These calculated values have been blurred a little, so none is exact

Q: What does approximate HSE06 give for Si substituting for Al next to a H_i interstitial in rhombohedral LaAlO3 in R-3c (remark: Si_Al–H_i(+2) is lower with its parts further apart)?
A: The binding energy for Si_Al(+1) + H_i(+1) → Si_Al–H_i(+2) is -0.15 eV.

Task: estimate the approximate HSE06 result for one N atom in place of a host O atom and an interstitial H atom side by side in A-type La2O3.
Answer: energy of the 0/-2 transition above the valence band top 3.72 eV

Task: estimate the approximate HSE06 result for a Si_Hf substitution paired with substitutional Zr on the Hf sublattice in polar orthorhombic HfO2.
Answer: neutral-state association energy 0.31 eV

Task: estimate the approximate HSE06 result for the Be_Al-Ti_Al complex in wurtzite AlN.
Answer: CBM-referenced depth of ε(+1/0) 5.31 eV

Task: estimate the approximate r2SCAN result for B migration by the interstitial mechanism in Ag in Fm-3m (fcc).
Answer: migration barrier (in all three dimensions) 1.15 eV

Q: What does approximate HSE06 give for the H_i defect paired with the H_i defect at nearest-neighbour distance in rock-salt MgO?
A: The ε(+2/0) above the valence band maximum is 2.69 eV.

Q: What does approximate HSE06 give for the nearest-neighbour configuration of a single S atom replacing C and Ti at a site normally held by Si in 4H-SiC?
A: The fixed-charge binding energy for S_C(+1) + Ti_Si(0) → S_C–Ti_Si(+1) is 1.55 eV.

Task: estimate the approximate HSE06 result for selenium on the silicon site next to interstitial fluorine in silicon.
Answer: binding energy (positive if they attract) (between neutral defects) 1.23 eV